Estimates, from a fitted model

# ML-estimated band gap [electronvolts]
Tl₀.₅Rb₀.₅I (thallium rubidium iodide) is 3.08
Ba₃NdO₁₂P₃ is 6.90
AsK₃N₁₁Ta₂ is 2.97
Ca₂O₆PSc is 5.12
Cs₂P₂PbS₆ is 2.64
Be-Nd-Bi compound Be₃.₆₆Nd₀.₃₄Bi₃ is 0.18
B2MnNiO6 is 2.16
Te₀.₉₆Se₀.₀₄F₆ is 6.13
Ca₂Cl₆O₉S₂Sr₄ is 6.33
Cd₂Ce₁₆SeSnTe₂₆ is 1.09
Na0.25K0.75In5S8 is 2.24
KGaSn₂S₆ (potassium gallium tin sulfide) is 2.65
Mn₂.₇₅₄₈Co₀.₀₈₅₂O₄ (manganese cobalt oxide) is 1.83
K2HgSn3S8 is 2.32
AlBBaCl₂O₃ is 7.06
rhombohedral KAl₂Cr₃Se₈ (potassium aluminum chromium selenide) [R3m] is 1.23
AsBa2IO7 is 4.17
LiAlSi₁₄ (lithium aluminum silicide) is 0.97
AgSm(AsSe3)2 is 1.28
BiSeCl is 1.52
orthorhombic AgSbPbS₂.₂Se₀.₈ [Pmn2₁] is 1.35
Ba₃In₂S₁₆Sb₄ is 2.22
NiMoSe₃ (nickel molybdenum selenide) is 0.35
Ba₁.₅Sr₀.₅MnAg₁.₈₆Se₂O₂ is 1.27